Machine-learning estimates, not calculations

With ML-HSE06, we obtain for the F_O-N_i complex in monoclinic Ga2O3 (remark: shallow levels aren't counted) a transition level below conduction band (+2/+1) of 2.31 eV.

Calculations on Fe hopping via vacancies in GaAs (F-43m) (zinc-blende, on Ga's site, paired with a vacancy of Ga, charge -5) with surrogate r2SCAN yield a kinetic barrier to long-range diffusion of 1.9 eV.

With ML-estimated HSE06, we obtain for Be_int^+2 in C (Fd-3m) (diamond-cubic) a diffusion barrier of 0.9 eV.

Calculations on the nearest-neighbour pair of the Re_Ga substitutional defect and the C-on-N substitution in wurtzite GaN with ML-predicted HSE06 (remark: shallow levels aren't counted) yield a +2/+1 ionization level above the VBM of 0.96 eV.

Calculations on interstitially diffusing Co carrying total charge +1 in ZnTe (F-43m) (zinc-blende) with estimated r2SCAN yield a rate-limiting migration barrier of 0.5 eV.

Calculations on one Si atom in place of a host B atom and the Be interstitial on neighbouring sites in BN (F-43m) with estimated HSE06 yield an energy gain upon Si_B(0) + Be_i(0) → Si_B–Be_i(0) of 1.51 eV.

With ML-predicted HSE06, we obtain for Sc on interstitial sites in the +1 charge state in HfO2 (polar orthorhombic) an activation energy for migration of 2.46 eV.

With estimated HSE06, we obtain for a complex of Al in place of one Ge atom and Mn substituting for Ge in hexagonal GeO2 a binding energy with the Fermi level at the conduction band's bottom of -0.74 eV.

With surrogate HSE06, we obtain for F(Te) diffusing via V(Te) [+3] in zinc-blende CdTe a migration barrier of 1.1 eV.

Calculations on a Cu interstitial beside a vacancy on the Al site in zinc-blende AlAs with surrogate HSE06 yield an energy released by the reaction v_Al(-1) + Cu_i(+1) → v_Al–Cu_i(0) of 1.29 eV.

With ML-estimated HSE06, we obtain for Te on Ge's site next to interstitial Cu in diamond-cubic Ge (Fd-3m) a fixed-charge binding energy (q = +3) of -0.57 eV.

Calculations on a single Cr interstitial directly beside the C_Si substitutional defect in α-quartz SiO2 with ML-predicted HSE06 (remark: shallow levels aren't counted) yield a location of ε(-1/-2) above the valence band edge of 7.29 eV.

With ML-predicted HSE06, we obtain for Sb in place of one Si atom beside P substituting for C in 4H-SiC a defect-pair binding energy for P_C(+1) + Sb_Si(+1) → P_C–Sb_Si(+2) of -0.74 eV.

With ML-HSE06, we obtain for the -1 state of N(i) in wurtzite ZnO a migration barrier of 1.74 eV.

With estimated HSE06, we obtain for interstitial F next to interstitial Fe in c-Si (remark: shallow levels aren't counted) a +1/0 level, VBM-referenced of 0.33 eV.

Calculations on Al substituting for O paired with the Zn-on-Al substitution at nearest-neighbour distance in α-Al2O3 (R-3c) with ML-HSE06 yield an energy released by the reaction Al_O(0) + Zn_Al(-1) → Al_O–Zn_Al(-1) of 0.72 eV.